ML estimates for real and hypothetical materials.

With ML-r2SCAN+rVV10 with HSE06 band edges, we obtain for I4/mmm Bi2O2Te(112) on Cmc21 Ag2GeS3(100) a valence offset (film less substrate) of 0.99 eV.
Calculations on the orthorhombic Ca$_{2}$Ge(100)/rhombohedral Te$_{4}$O$_{9}$(0001) heterointerface with ML-r2SCAN+rVV10 with HSE06 band edges yield a valence offset (film less substrate) of 3.21 eV.
Calculations on Fm-3m SrF2(111) on P63mc BeO(10-10) with ML-r2SCAN+rVV10 with HSE06 band edges yield a valence offset (film less substrate) of -2.12 eV.
With ML-r2SCAN+rVV10 with HSE06 band edges, we obtain for the tetragonal BaHfN$_{2}$(001)/orthorhombic AlInN$_{2}$(100) [wurtzite (11-20)] heterointerface a valence offset (film less substrate) of 0.07 eV.
Calculations on P63mc AlN(11-20) on P3121 BiPO4(10-10) with ML-r2SCAN+rVV10 with HSE06 band edges yield a valence offset (film less substrate) of 1.07 eV.
Calculations on the rhombohedral Sb$_{2}$Te$_{3}$(0001)/orthorhombic KNbO$_{3}$(100) heterointerface with ML-r2SCAN+rVV10 with HSE06 band edges yield a valence offset (film less substrate) of 1.56 eV.
Calculations on the cubic ZnSe(111)A/hexagonal Sr$_{3}$GaN$_{3}$(0001) heterointerface with ML-r2SCAN+rVV10 with HSE06 band edges yield a valence offset (film less substrate) of 0.21 eV.
Calculations on the trigonal CaMg$_{2}$N$_{2}$(10-11)/tetragonal PbTiO$_{3}$(100) heterointerface with ML-r2SCAN+rVV10 with HSE06 band edges yield a valence offset (film less substrate) of 1.10 eV.
With ML-r2SCAN+rVV10 with HSE06 band edges, we obtain for R-3m Sb2Te3(0001) on P-3m1 Sm2O2S(0001) (remark: 4f levels left out) a valence offset (film less substrate) of 0.99 eV.
With ML-r2SCAN+rVV10 with HSE06 band edges, we obtain for the tetragonal TeO$_{2}$(110)/cubic RuSi(100) heterointerface a valence offset (film less substrate) of -2.01 eV.
With ML-r2SCAN+rVV10 with HSE06 band edges, we obtain for the tetragonal BaWO$_{4}$(101)/tetragonal K$_{2}$HgO$_{2}$(001) heterointerface, coincidence cell 2 a valence offset (film less substrate) of -1.64 eV.
With ML-r2SCAN+rVV10 with HSE06 band edges, we obtain for the cubic BaSnO$_{3}$(110)/monoclinic As$_{2}$Se$_{3}$(010) heterointerface a valence offset (film less substrate) of -2.14 eV.
With ML-r2SCAN+rVV10 with HSE06 band edges, we obtain for the monoclinic InTaO$_{4}$(110)/rhombohedral InF$_{3}$(10-14) heterointerface a valence offset (film less substrate) of 1.97 eV.
Calculations on the orthorhombic GeAsSe(001)/rhombohedral RbPrSe$_{2}$(0001) heterointerface with ML-r2SCAN+rVV10 with HSE06 band edges (remark: 4f levels left out) yield a valence offset (film less substrate) of -1.69 eV.
Calculations on the orthorhombic SiSe$_{2}$(110)/cubic C(110) heterointerface with ML-r2SCAN+rVV10 with HSE06 band edges yield a valence offset (film less substrate) of 0.02 eV.
With ML-r2SCAN+rVV10 with HSE06 band edges, we obtain for the monoclinic Nb$_{2}$O$_{5}$(100)/tetragonal NiF$_{2}$(100) heterointerface a valence offset (film less substrate) of 0.02 eV.